Estimated by a model fitted to DFT

P6222 TaGe2(10-10) on P63/mmc TiSe(10-10) was studied in estimated r2SCAN+rVV10, where its work of separation equals 1.5 J/m².

Within estimated r2SCAN+rVV10, the I41/amd In2S3(001)/Pnma MoO3(100) interface is found to have a work of separation of 0.3 J/m².

Within estimated r2SCAN+rVV10, Pm-3n Mo3Si(110) on F-43m VFeSb(110) (remark: this method failed a lab check: work of separation) is found to have a work of separation of 4.2 J/m².

Within estimated r2SCAN+rVV10, Pm-3m MgAu(110) on P21/m Nb2Se3(10-1) is found to have a work of separation of 0.9 J/m².